Compound	Space group	System	Method	Remark	Result
SrCaF<sub>4</sub>	Cmcm	-	ML-hybrid DFT (HSE06)	-	ε<sub>∞</sub> 2.03
CsTaW6SbO24(NO2)	P1	-	ML-r2SCAN+U	-	rigidity modulus 58 GPa
MoNbBi4	I4/mcm	-	ML-DFT (r2SCAN)	-	estimated energy band gap 0.00 eV
Pd	P63/mmc	dilute Sb solute	ML-DFT (r2SCAN)	-	enthalpy of solution from the pure element -1.60 eV
Tl<sub>2</sub>MnInO<sub>6</sub>	P1	-	ML-r2SCAN+U	-	rigidity modulus 55 GPa
bilayer ZrAlP<sub>2</sub>S<sub>6</sub>	-	-	ML-r2SCAN+rVV10	this method failed a lab check	ideal work of separation 0.241 J/m2
amorphous P68Co16Si16 oxide	-	-	ML-r2SCAN with HSE06's shift	a learned potential made the glass; this method failed a lab check	estimated band gap energy by the Tauc method 5.20 eV
Mg<sub>3</sub>RhPt<sub>2</sub>	P4/mmm	-	ML-DFT (r2SCAN)	-	estimated energy band gap 0.00 eV
monolayer HfS2 on Ta(111)	-	-	ML-r2SCAN+rVV10 with HSE06 band edges	this method failed a lab check	Schottky barrier Φ<sub>n</sub> 0.45 eV
amorphous SiO<sub>2</sub>/HfO<sub>2</sub> stack with a layer of boron oxide at a cation areal density of 10.9×10¹⁴ cm⁻²	-	-	ML-DFT (r2SCAN)	a learned potential made the glass; this method failed a lab check; the HfO2 is largely crystalline	threshold voltage shift -0.140 V
Zr<sub>5</sub>Al<sub>3</sub>C (10-10)/HfGeTe<sub>4</sub> (010) stack	-	-	ML-r2SCAN+rVV10 with HSE06 band edges	this method failed a lab check	Schottky barrier Φ<sub>n</sub> 0.27 eV
PdPtCuAg	R3m	(11-20)-oriented surface	ML-DFT (r2SCAN)	-	surface energy γ 1.56 J/m2
HoRh<sub>3</sub>B	Pm-3m	(111)-oriented surface	ML-DFT (r2SCAN)	-	electron work function 4.60 eV
LaYO<sub>2</sub>	Pnma	(111)-oriented surface	ML-DFT (r2SCAN)	-	electron work function 2.71 eV
Ru2B3 on AlN(10-10)	-	-	ML-DFT (r2SCAN)	-	areal energy density of the interface 2.22 J/m2
Ba2GdNbO6	Fm-3m	(110) surface	ML-DFT (r2SCAN)	-	valence band maximum below the vacuum level 5.37 eV